Output of a DFT surrogate for materials that may not exist (not first-principles results).

Calculations on the (001) tetragonal Ga<sub>2</sub>Fe<sub>2</sub>Cs surface (I4/mmm) with an ML model of the study of adsorption in HSE06 (starting from r2SCAN's structures) yield an adsorption energy of H by HSE06 of 0.0 eV. With ML-r²SCAN, we obtain for the (0001) rhombohedral Rh<sub>3</sub>Zr<sub>2</sub>Si surface (R-3m) an adsorption energy of O by r2SCAN of -1.6 eV. Calculations on the (221) orthorhombic RhCd<sub>3</sub>CeCa<sub>3</sub> surface (Cmcm) with an ML model of the study of adsorption in HSE06+D4 (starting from r2SCAN's structures) yield an adsorption energy of OH by HSE06+D4 of -2.3 eV. With an ML model of the study of adsorption in HSE06 (starting from r2SCAN's structures), we obtain for the (001) monoclinic Cr<sub>4</sub>NbSb<sub>3</sub>S surface (C2/m) an adsorption energy of H by HSE06 of -0.2 eV. Calculations on the (010) orthorhombic Ba<sub>3</sub>BeO<sub>5</sub> surface (Pma2) with an ML model of the study of adsorption in HSE06+D4 (starting from r2SCAN's structures) yield an adsorption energy of H by HSE06+D4 of -1.1 eV. With an ML model of the study of adsorption in HSE06+D4 (starting from r2SCAN's structures), we obtain for the (001) orthorhombic ScSbN surface (Pmma) an adsorption energy of F by HSE06+D4 of -0.6 eV. With ML-r²SCAN, we obtain for the (201) tetragonal AgY<sub>2</sub>Ge<sub>2</sub> surface (P4/mbm) an adsorption energy of H2O by r2SCAN of -1.0 eV. Calculations on the (001) tetragonal Ti<sub>5</sub>Si<sub>2</sub>C surface (I4/mcm) with an ML model of the study of adsorption in HSE06 (starting from r2SCAN's structures) yield an adsorption energy of CO by HSE06 of -3.5 eV. Calculations on the (111) cubic Bi<sub>3</sub>LuO<sub>6</sub> surface (Ia-3) with an ML model of the study of adsorption in HSE06+D4 (starting from r2SCAN's structures) yield an adsorption energy of H by HSE06+D4 of 0.1 eV. Calculations on the (0001) trigonal Al<sub>5</sub>Mn<sub>4</sub>Ti surface (P-3m1) with ML-r²SCAN yield an adsorption energy of NH3 by r2SCAN of -1.0 eV. Calculations on the (001) surface of WPt2Li (Pmmn) with ML-r²SCAN yield an adsorption energy of O by r2SCAN of -0.4 eV. Calculations on the (110) cubic Ir<sub>6</sub>RuV surface (P4<sub>3</sub>32) with ML-RPBE yield an adsorption energy of O by RPBE of -0.3 eV.